Surrogate-model predictions

wurtzite GaN (space group P6₃mc), P–Mn defect pair (P_N–Mn_Ga)
functional: estimated HSE06
remark: shallow levels aren't counted
transition level above valence band (+1/0): 1.03 eV

ordered Hf₀.₅Zr₀.₅O₂ (space group Pc), Si–S defect pair (Si_Hf–S_O), ordered mixed crystal
functional: surrogate HSE06
remark: shallow levels aren't counted
transition level above valence band (+6/+4): 1.12 eV

alpha-quartz SiO2 (space group P3221), vacancy of O next to interstitial Na
functional: ML-estimated HSE06
remark: shallow levels aren't counted
transition level above valence band (0/-1): 6.55 eV

wurtzite AlN, Li–Cl defect pair (Liᵢ–Cl_N)
functional: ML-predicted HSE06
remark: shallow levels aren't counted
transition level above valence band (0/-1): 5.55 eV

hexagonal La₂O₃, Ni–Y defect pair (Niᵢ–Y_La)
functional: ML-predicted HSE06
remark: shallow levels aren't counted
transition level above valence band (0/-1): 4.97 eV

alpha-quartz GeO2 (space group P3121), Mo on Ge's site next to Na on Ge's site
functional: ML-HSE06
remark: shallow levels aren't counted
transition level above valence band (0/-1): 2.49 eV

C-type Sc₂O₃, Sr–C defect pair (Sr_Sc–C_O)
functional: ML-HSE06
remark: shallow levels aren't counted
transition level above valence band (+5/+3): 2.49 eV

anatase TiO₂, Cl–Zn defect pair (Clᵢ–Zn_Ti)
functional: estimated HSE06
remark: shallow levels aren't counted
transition level above valence band (-2/-3): 3.5 eV

m-ZrO₂, vacancy–C defect pair (V_Zr–C_O)
functional: surrogate HSE06
remark: shallow levels aren't counted
transition level above valence band (+4/+2): 2.08 eV

MgO (space group Fm-3m), Cl on O's site next to interstitial Fe
functional: ML-predicted HSE06
remark: shallow levels aren't counted
transition level above valence band (+3/+2): 2.28 eV

4H-SiC, O–F defect pair (O_C–F_C)
functional: ML-estimated HSE06
remark: shallow levels aren't counted
transition level above valence band (+3/+2): 1.44 eV

bixbyite In2O3 (space group Ia-3), Li on In's site next to Re on In's site
functional: ML-estimated HSE06
remark: shallow levels aren't counted
transition level above valence band (+1/0): 2.53 eV

cubic Y₂O₃, Sb–F defect pair (Sb_Y–F_O)
functional: ML-estimated HSE06
remark: shallow levels aren't counted
transition level above valence band (+1/-1): 4.39 eV

zinc blende AlAs (space group F4̄3m), vacancy–P defect pair (V_As–P_Al)
functional: ML-estimated HSE06
remark: shallow levels aren't counted
transition level above valence band (+3/+2): 0.17 eV

zinc-blende ZnS (space group F-43m), Fe on Zn's site next to interstitial S
functional: surrogate HSE06
remark: shallow levels aren't counted
transition level above valence band (-1/-2): 3.34 eV

m-HfO₂, W–Ta defect pair (W_Hf–Ta_Hf)
functional: ML-estimated HSE06
remark: shallow levels aren't counted
transition level above valence band (+1/0): 4.5 eV

zinc blende GaSb, Li–Ga defect pair (Li_Ga–Ga_Sb)
functional: surrogate HSE06
remark: shallow levels aren't counted
transition level above valence band (-1/-2): 0.17 eV

zircon-type HfSiO₄, As–Al defect pair (As_O–Al_Si)
functional: surrogate HSE06
remark: shallow levels aren't counted
transition level above valence band (+2/+1): 2.26 eV

α-Al2O3 (space group R-3c), F on O's site next to interstitial C
functional: ML-estimated HSE06
remark: shallow levels aren't counted
transition level above valence band (+1/0): 4.52 eV

beta-Si3N4 (space group P63/m), Al on Si's site next to interstitial O
functional: ML-estimated HSE06
remark: shallow levels aren't counted
transition level above valence band (+1/0): 0.15 eV

wurtzite BeO, Li–Ca defect pair (Li_Be–Ca_Be)
functional: estimated HSE06
remark: shallow levels aren't counted
transition level above valence band (0/-1): 1.51 eV

diamond cubic Si (space group Fd3̄m), Zn–Sb defect pair (Zn_Si–Sb_Si)
functional: ML-predicted HSE06
remark: shallow levels aren't counted
transition level above valence band (0/-1): 0.29 eV

cassiterite (SnO₂), N–Ge defect pair (N_O–Ge_Sn)
functional: estimated HSE06
remark: shallow levels aren't counted
transition level above valence band (+4/+3): 0.77 eV

zinc blende GaP, Ta–In defect pair (Ta_Ga–In_Ga)
functional: surrogate HSE06
remark: shallow levels aren't counted
transition level above valence band (+1/0): 1.29 eV